{"formula": "SrCaZnSb2", "sg": "Cmc2_1", "case": "(100) facet, from the bulk band edges", "xc": "ML-HSE06", "E_vac − E_VBM [eV]": 3.84}
{"formula": "amorphous W61Si35La4 oxynitride with 29% N", "xc": "ML-r2SCAN+rVV10", "remark": "a learned potential made the glass", "elastic modulus [GPa]": 83}